Machine-learning estimates, not calculations

We ran surrogate HSE06 on the Ag_W-Ni_i pair in bulk 2H-WSe2 and found that its binding energy at E_F = the valence band's top is 0.45 eV.